Calculated results with some random noise added

| crystal | symmetry | system | theory | transition level below conduction band (0/-1) [eV] |
|---|---|---|---|---|
| diamond cubic elemental silicon | Fd-3m, cubic | N–Ge defect pair (Nᵢ–Ge_Si) | approximate hybrid DFT (HSE06) | 0 |